ML-DFT-r2SCAN gives Mg2CrO4 (Fd-3m) an n-type DOS effective mass of 7.7 m_0.

ML-r2SCAN with spin–orbit coupling gives Ce2Te7O17Br2 (P2/c, no. 13) a valence-band spin splitting of 0.00 meV.

ML-DFT-HSE06 predicts that CoAsP (P21/c, no. 14) has a Δn of 0.209.

ML-DFT-r2SCAN gives Pt3Sm6W5 (Immm, no. 71) an interband part of Im ε(ω) at a photon energy of 5 eV of 9.7.

ML-PBEsol+U, on the structure from r2SCAN, of the electrons alone, at long wavelengths gives Cu5FeRh6O13 (P3m1, no. 156) a Δn of 0.087.

ML-r2SCAN+rVV10 gives amorphous In0.69Ga0.18Hf0.13O1.565 (remark: a learned potential made the glass) an avg. bond length of 2.110 Å.

ML-r2SCAN with HSE06's shift gives amorphous Sn0.5Ga0.43In0.07O1.75 (remark: a learned potential made the glass; this method failed a lab check) an optical constant n at 633 nm of 2.018.

ML-DFT-r2SCAN gives Sc6Co2Ru (Immm, no. 71) a reflectance at a wavelength of 633 nm of 55.2 %.

ML-DFT-r2SCAN gives Be2BAsSeS (P3m1, no. 156) a compressional wave velocity of 7.41 km s⁻¹.

ML-r2SCAN+rVV10 gives Sr3Np3Te12Pd5 (C2, no. 5) a resistivity–mean free path product along the best axis of 44.6 ×10⁻¹⁶ Ω m².

ML-DFT-HSE06 gives Li2CrO4 (dilithium chromate) (R-3, no. 148) a density of 2.35 g/cm^3.

ML-r2SCAN shifted to the HSE06 gap predicts that Bi2AgRh3O8 (R3m) has an E_onset (direct absorption, α = 10/μm) of 2.57 eV.

ML-DFT-r2SCAN gives CaSc4Te2Pd8 (C2) a resistivity–mean free path product along the best axis of 23.1 ×10⁻¹⁶ Ω m².

ML-DFT-r2SCAN predicts that BaGe7PdRhAu4 (P1, no. 1) has an absorption cross section per particle volume (C_abs/V) for a small sphere immersed in water, 400 to 700 nm of 14.0 μm²/μm³.

ML-r2SCAN shifted to the HSE06 gap predicts that Cd3Ga2S6 (Fdd2, no. 43) has an E_onset (direct absorption, α = 10/μm) of 3.92 eV.

ML-r2SCAN+rVV10 shifted to the HSE06 gap gives RbTb2K3Se5 (Cmcm) an E_onset (direct absorption, α = 1/μm) of 3.30 eV.